# Machine-learning estimates for real and hypothetical materials (not calculations)

## rhombohedral Mg7Mn3V3O13 (R3)
ML-HSE06, on the structure from r2SCAN+U results
high-frequency dielectric constant: 3.86

## monoclinic Ba4BO2F7 (P2)
ML-r²SCAN results
ε∞ (r2SCAN): 2.44

## YPb3/AlGaN2(0001) interface
ML-r2SCAN with HSE06 band edges results
remark: this method failed a lab check
n-SBH: 1.83 eV

## orthorhombic Cs2RhSF5 (Cmcm)
ML-r2SCAN+rVV10 and HSE06 results
static relative permittivity: 6.33

## GaAs0.9375P0.0625/Al0.8125Ga0.1875P heterojunction on GaAs(001)
ML-HSE06+SOC results
remark: this method failed a lab check
Ec(Al0.8125Ga0.1875P) - Ec(GaAs0.9375P0.0625): -0.27 eV

## Au(111) [Fm-3m]/Ba3V2O8(01-12) [R-3m] interface
ML-r2SCAN+rVV10 with HSE06 band edges results
remark: this method failed a lab check
n-SBH: 2.39 eV

## Sr2MgIn3 (R-3m)
ML-r²SCAN results
incompressibility: 37.7 GPa

## trigonal ErSiO3 (P-31m), for T = 300 K
ML-r²SCAN results
phonon thermal conductivity of the isotopically pure crystal: 15.4 W m⁻¹ K⁻¹

## HfRu(110) [Pm-3m]/Sb2Se3(100) [Pnma] interface
ML-r2SCAN+rVV10 with HSE06 band edges results
remark: this method failed a lab check
n-SBH: 0.60 eV

## tetragonal ordered Zr0.1Ti0.9O2(2 1 1) (I-4)
ML-r²SCAN results
E_ads(Cl) from r2SCAN: 0.33 eV

## RuAl(110) on Ti2N(101) (anti-rutile structure)
ML-r2SCAN+rVV10 results
remark: this method failed a lab check
interfacial work of separation: 3.50 J m⁻²

## a-Se-Ge (45 at.% Ge, balance Se)
an ML model of a learned potential results
mass density (ρ): 4.56 g/cm3

## TiNb4Fe6Sb3Rh9 (R3m)
ML-r²SCAN results
shear modulus G: 69 GPa

## monoclinic K3Y3Al2Ga2Sb8(4 0 -1) (C2/c)
ML-r²SCAN results
specific surface energy: 0.41 J m⁻²

## In0.5625Al0.4375As0.375P0.625/Cd0.1875Mg0.8125S heterojunction on GaAs(110)
ML-HSE06+SOC results
remark: this method failed a lab check
Ec(Cd0.1875Mg0.8125S) - Ec(In0.5625Al0.4375As0.375P0.625): 0.06 eV

## triclinic ZnGa2(P2O7)2 (P-1)
ML-r²SCAN results
high-frequency dielectric constant: 2.82